Surrogate-model predictions for materials that may not exist (not calculations)

Q: What does ML-r2SCAN+rVV10 give for Fm-3m Au(111) on P42/m La2Pd2O5(110) (remark: this method failed a lab check)?
A: The work of separation is 1.09 J/m².

Task: estimate the ML-DFT-r2SCAN result for orthorhombic magnesium silicon nitride (MgSiN2) in Pmc2_1 (remark: without LO-TO splitting).
Answer: top optical phonon 935 cm-1

Q: What does ML-r2SCAN+U give for ScWF6 in R-3?
A: The mean electron mass is 5.2 m_e.

Q: What does ML-DFT-r2SCAN give for monoclinic Al2GeSb2(101) in P2_1?
A: The surface energy is 0.67 J/m2.

Q: What does ML-r2SCAN+rVV10 with HSE06 band edges give for InOF(011) on a ZnGeN2(010) substrate?
A: The valence offset (film less substrate) is -1.47 eV.

Q: What does ML-DD-RSH-CAM give for a H interstitial defect (H_i) in tetragonal lutetium orthotantalate (LuTaO4) in I4_1/amd (remark: further charges may be stable)?
A: The transition level above valence band (+1/0) is 5.34 eV.

Task: estimate the ML-DFT-r2SCAN result for CdGa2SiO6 in C2/c (at 300 K).
Answer: isotopically pure lattice thermal conductivity 3.4 W/(m K)

Task: estimate the ML-DFT-r2SCAN result for paired Sr-on-Ca and Ca-on-Sr antisites in trigonal Rb2Sr2Ca5 in P-3m1 (charge: 0).
Answer: energy to exchange two nearby atoms -0.20 eV

Q: What does ML-DFT-r2SCAN give for triclinic Fe8Mn3GeS12(-314) in P1?
A: The surface energy is 0.51 J/m2.

Q: What does ML-r2SCAN+rVV10 with HSE06 band edges give for the Sb(0001)–InSe monolayer interface (remark: this method failed a lab check)?
A: The electron barrier is 0.39 eV.

Task: estimate the ML-r2SCAN+rVV10 result for the CuAu(101)–Ni2B(101) interface (remark: this method failed a lab check).
Answer: work of separation 3.23 J/m²

Q: What does ML-DFT-r2SCAN give for cubic Sr8Al12O24TeSe(100) in P-43m?
A: The ionization energy is 3.92 eV.